Surrogate-model predictions

When Fe on Hf's site next to Lu on Hf's site in monoclinic HfO2 [P21/c] is calculated with ML-HSE06 (remark: shallow levels aren't counted), the charge-state transition level (0/1+) under the CBM is 5.21 eV.